# Estimates from a network trained on simulations (not calculations)

Mo3Hf4 (space group P2) | ML-r2SCAN | plasma energy ħω_p (r2SCAN): 2.79 eV
HfTiTaMo (space group P4mm) | ML-r2SCAN | intraband plasma frequency: 4.85 eV
Nb3Si2 (space group P4/mbm) | ML-r2SCAN | intraband plasma frequency: 4.04 eV
Fe5Sb4 (space group I4/m) | ML-r2SCAN | intraband plasma frequency: 3.50 eV